Predictions of a model fitted to DFT for known or invented materials (not simulated directly):

ML-r²SCAN run on Fe₄InO₉Y in P-3c1 finished: shear modulus G = 72 GPa
ML-r²SCAN run on CaMg₃Nb₅ in Cm finished: shear modulus G = 28.9 GPa
ML-r²SCAN run on LaPd₂Zn₃ in P6/mmm finished: shear modulus G = 35.9 GPa
ML-r2SCAN+rVV10 run on Na2MnMo2Cl11 in P1 finished: shear modulus G = 8.3 GPa
ML-r²SCAN run on NiIn24As7Se48 in P1 finished: shear modulus G = 9.4 GPa
ML-PBEsol run on Pt₆SnY₁₂ in Im-3 finished: shear modulus G = 27.5 GPa
ML-r²SCAN run on GdRbTe₂ in R-3m finished: shear modulus G = 17.8 GPa
ML-r²SCAN run on ordered Hf₀.₇₅Ti₀.₂₅Ru in Pmmm finished: shear modulus G = 110 GPa
ML-r²SCAN run on As₂BeGe in P-4m2 finished: shear modulus G = 58 GPa
ML-r²SCAN run on BW₄Zr₉ in P6₃/mmc finished: shear modulus G = 54 GPa
ML-r²SCAN run on AlBaInN₄Zn₂ in P-1 finished: shear modulus G = 67 GPa
ML-PBEsol run on Ho₂N₉ScZn₉ in P2/m finished: shear modulus G = 79 GPa